Values estimated by a neural network for materials that may not exist (not first-principles results)

Task: estimate the ML-r2SCAN result for the (311) surface of Sr2YMnIr6 (space group Fm-3m).
Answer: surface formation energy 1.6 J m-2

Q: What does ML-r²SCAN+rVV10 give for Zn(0001) in contact with Ti2N(101) (anti-rutile type) (remark: this method failed a lab check)?
A: The work of separation is 2.6 J m-2.